Surrogate-model predictions

| Formula | Functional | Remark | Work of separation [J/m²] |
|---|---|---|---|
| I4/mmm Pt2Si(101) on Pnma PtSi(100) | surrogate r²SCAN+rVV10 | - | 2.63 |
| Fm-3m CoSi2(110) on Pnnm In4Te3(010) | surrogate r²SCAN+rVV10 | this method failed a lab check: work of separation | 0.96 |
| rhombohedral LaAlO3(01-12) with a LaPd3(100) overlayer | surrogate r²SCAN+rVV10 | this method failed a lab check: work of separation | 1.24 |
| Ag(001)/rhombohedral oxyfluoride-type YOF(0001) stack | surrogate r²SCAN+rVV10 | this method failed a lab check: a work of adhesion's change between two substrates | 0.46 |
| R-3c AlF3(11-20) on P3121 GeO2(01-11) | surrogate r²SCAN+rVV10 | - | 1.32 |
| GdGaO3(001) with a HoNiSb(110) overlayer | surrogate r²SCAN+rVV10 | - | 1.6 |
| F-43m ZnS(100) on P4/nmm LaCuOSe(101) | surrogate r²SCAN+rVV10 | - | 0.99 |
| ScAlO3(100) with a RbBr(110) overlayer | surrogate r²SCAN+rVV10 | - | 0.86 |
| La3TaO7(100) with a Cu2ZnGeS4(001) overlayer | surrogate r²SCAN+rVV10 | - | 1.18 |
| ThNi2(0001) with an Au(110) overlayer | surrogate r²SCAN+rVV10 | - | 3.12 |
| NbAs(101) with a Ti3SiC2(0001) overlayer | surrogate r²SCAN+rVV10 | - | 3.71 |
| YCrO3(110) with a Ti3AlC2(0001) overlayer | surrogate r²SCAN+rVV10 | this method failed a lab check: work of separation | 3.42 |
| P63/mmc Ti2InN(0001) on I4/mmm ZrAl3(101) | surrogate r²SCAN+rVV10 | - | 3.76 |
| CaF2(110) with an orthorhombic BaTiO3(010) overlayer | surrogate r²SCAN+rVV10 | - | 1.2 |
| PtS2(0001) with a Cu3Au(111) overlayer | surrogate r²SCAN+rVV10 | this method failed a lab check: work of separation | 1.24 |
| LuPd(110) with a MgPd(100) overlayer | surrogate r²SCAN+rVV10 | - | 3.21 |
| Pnma BaCu2Se2(100) on C2/m In2Ge2O7(110) | surrogate r²SCAN+rVV10 | - | 1.17 |
| Pa-3 PtAs2(100) on Fm-3m AgBr(100) | surrogate r²SCAN+rVV10 | - | 0.85 |
| Pd4S(100) with a MgCu2(111) overlayer | surrogate r²SCAN+rVV10 | - | 3.63 |
| Fm-3m ZrB12(110) on Fm-3m Al(111) | surrogate r²SCAN+rVV10 | - | 2.57 |
| Ce(001) on MgB-ended MgB2(10−14) (aluminium diboride structure) | surrogate r²SCAN+rVV10 | this method has passed no lab check, and failed one on pairs that react | 2.95 |
| ScPt3(100) with a Nb2B3(010) overlayer | surrogate r²SCAN+rVV10 | - | 4.78 |
| Ho(10-10) with a MnPt(001) overlayer | surrogate r²SCAN+rVV10 | - | 3.51 |
| Pd13Te3(111) with an YZn(111) overlayer | surrogate r²SCAN+rVV10 | - | 4.24 |